Compound  Space group  Method  Remark  Result
InGaAs (12.5% In)–Ge heterointerface on AlP0.8125Sb0.1875(110)  -  ML-HSE06 + spin-orbit coupling  this method failed a lab check  band offset CBM(Ge) − CBM(In0.125Ga0.875As) 0.02 eV
P21/c MoO2(10-1) on F-43m SiGe(110)  -  ML-r2SCAN+rVV10  this method failed a lab check  work of separation per unit area 1.72 J m⁻²
BLa2TiO6  P-1  ML-r2SCAN+U and HSE06  -  ion-clamped dielectric constant 4.15
a-(B2O3)0.319(Na2O)0.21(ZnO)0.319(Al2O3)0.151  -  ML-r2SCAN+rVV10  a learned potential made the glass  Young modulus 51.8 GPa
bilayer of Ta2CS2  -  ML-r2SCAN+rVV10  this method failed a lab check  separation energy per unit area 0.385 J m⁻²
Fe(110)/Hf-terminated HfB2(0001) (aluminium diboride structure) stack  -  ML-r2SCAN+rVV10  this method failed a lab check  interface separation energy 4.84 J m⁻²
LaSe contact on SiGe(110)  -  ML-DFT-r2SCAN  -  interfacial energy per unit area (γ_int) 0.79 J m⁻²
Zn5Ga3Na  P6_3/mcm  ML-DFT-r2SCAN  -  bulk modulus 61 GPa
CuAu(101)/NaCl(110) (rock salt structure) stack  -  ML-r2SCAN+rVV10 with HSE06 band edges  -  electron barrier height 3.01 eV
Zr3FeCo4Pt  P-3m1  ML-DFT-r2SCAN  -  enthalpy of formation -0.36 eV per atom
Ga72Si28 metallic glass  -  ML-r2SCAN+D3  a learned potential made the glass  estimated band gap excluding tail states 1.77 eV
Hf2SiN  P6_3/mmc  ML-DFT-r2SCAN  -  plasma energy 5.49 eV